Machine-learning estimates, not calculations

monoclinic hafnium dioxide [P21/c], Be_{i}-K_{Hf} complex
functional: estimated DFT-HSE06
binding energy Eb for K_{Hf}^-3 + Be_{i}^+2 -> (K_{Hf}-Be_{i})^-1 (positive = bound): 2.09 eV

4H-carborundum, Zr_{Si}-P_{Si} complex
functional: ML-DFT-HSE06
binding energy Eb for neutral pair from neutral constituents (positive = bound): 0.73 eV

hafnium zirconate (HfZrO4) [Pc], La_{Hf}-As_{Hf} complex, atomically ordered alloy
functional: ML-DFT-HSE06
binding energy Eb for As_{Hf}^+1 + La_{Hf}^-1 -> (As_{Hf}-La_{Hf})^0 (positive = bound): 0.57 eV

elemental silicon (Si), Cr_{i}-Sb_{Si} complex
functional: ML-estimated DFT-HSE06
binding energy Eb for neutral pair from neutral constituents (positive = bound): 0.08 eV

alpha-aluminium oxide, Y_{Al}-Fe_{Al} complex
functional: ML-predicted DFT-HSE06
binding energy Eb for Fermi energy at the conduction band edge (positive = bound): 0.42 eV

monoclinic zirconium oxide [P21/c], P_{Zr}-Ga_{Zr} complex
functional: surrogate DFT-HSE06
binding energy Eb for Fermi energy at mid-gap (positive = bound): 0.74 eV

rutile tin(IV) oxide [P42/mnm], V_{O}-Si_{O} complex
functional: estimated DFT-HSE06
binding energy Eb for Si_{O}^+6 + V_{O}^+2 -> (Si_{O}-V_{O})^+8 (positive = bound): -2.69 eV

zinc monoxide (ZnO), V_{O}-P_{O} complex
functional: ML-predicted DFT-HSE06
binding energy Eb for P_{O}^+1 + V_{O}^+2 -> (P_{O}-V_{O})^+3 (positive = bound): -0.38 eV

α-SnO [P4/nmm, No. 129], Cd-for-Sn substitution neighboring a Re-for-Sn substitution
functional: ML-predicted DFT-HSE06
binding energy Eb for Fermi energy at the conduction band edge (positive = bound): 1.02 eV

α-beryllium monoxide, Cu_{i}-P_{O} complex
functional: ML-predicted DFT-HSE06
binding energy Eb for P_{O}^-1 + Cu_{i}^-1 -> (P_{O}-Cu_{i})^-2 (positive = bound): 0.6 eV

diamond (carbon), H_{i}-Sb_{C} complex
functional: ML-estimated DFT-HSE06
binding energy Eb for Sb_{C}^+1 + H_{i}^-1 -> (Sb_{C}-H_{i})^0 (positive = bound): 1.16 eV

zinc monoselenide (ZnSe), V_{Se}-Be_{Zn} complex
functional: ML-estimated DFT-HSE06
binding energy Eb for neutral pair from neutral constituents (positive = bound): 0.1 eV

β-trisilicon tetranitride [P63/m], P_{N}-C_{Si} complex
functional: surrogate DFT-HSE06
binding energy Eb for C_{Si}^-2 + P_{N}^0 -> (C_{Si}-P_{N})^-2 (positive = bound): 2.49 eV

indium monophosphide (InP), Zr_{In}-Te_{P} complex
functional: ML-estimated DFT-HSE06
binding energy Eb for neutral pair from neutral constituents (positive = bound): -0.38 eV

monoclinic gallia, Mn_{Ga}-Al_{Ga} complex
functional: ML-predicted DFT-HSE06
binding energy Eb for Al_{Ga}^0 + Mn_{Ga}^+2 -> (Al_{Ga}-Mn_{Ga})^+2 (positive = bound): -0.02 eV

InGaZnO4 [P2/m], S on O's site next to a vacancy of Zn, an ordered alloy
functional: estimated DFT-HSE06
binding energy Eb for neutral pair from neutral constituents (positive = bound): 2.92 eV

bixbyite indium sesquioxide [Ia-3], Be_{In}-Be_{In} complex
functional: ML-estimated DFT-HSE06
binding energy Eb for Be_{In}^-1 + Be_{In}^0 -> (Be_{In}-Be_{In})^-1 (positive = bound): 0.4 eV

tetragonal strontium titanium oxide, F_{i}-Mn_{Sr} complex
functional: estimated DFT-HSE06
binding energy Eb for Mn_{Sr}^+2 + F_{i}^+1 -> (Mn_{Sr}-F_{i})^+3 (positive = bound): 0.23 eV

anatase TiO2 [I41/amd], Y on Ti's site next to interstitial Cu
functional: estimated DFT-HSE06
binding energy Eb for Y_{Ti}^0 + Cu_{i}^+2 -> (Y_{Ti}-Cu_{i})^+2 (positive = bound): 0.16 eV

2H-tungsten(IV) selenide, Cr_{i}-F_{Se} complex
functional: estimated DFT-HSE06
binding energy Eb for F_{Se}^-1 + Cr_{i}^0 -> (F_{Se}-Cr_{i})^-1 (positive = bound): 1.17 eV

gallium monophosphide (GaP), C_{i}-Ti_{Ga} complex
functional: ML-estimated DFT-HSE06
binding energy Eb for Ti_{Ga}^+1 + C_{i}^0 -> (Ti_{Ga}-C_{i})^+1 (positive = bound): 0.74 eV

gallium mononitride (GaN), Y_{Ga}-Ge_{Ga} complex
functional: estimated DFT-HSE06
binding energy Eb for Fermi energy at mid-gap (positive = bound): 0.06 eV

aluminium nitride (AlN), Zr_{Al}-Si_{N} complex
functional: ML-predicted DFT-HSE06
binding energy Eb for Si_{N}^-1 + Zr_{Al}^0 -> (Si_{N}-Zr_{Al})^-1 (positive = bound): 0.51 eV

hexagonal lanthanum(III) oxide [P-3m1], Na_{i}-Ga_{O} complex
functional: estimated DFT-HSE06
binding energy Eb for Ga_{O}^-3 + Na_{i}^+1 -> (Ga_{O}-Na_{i})^-2 (positive = bound): 0.84 eV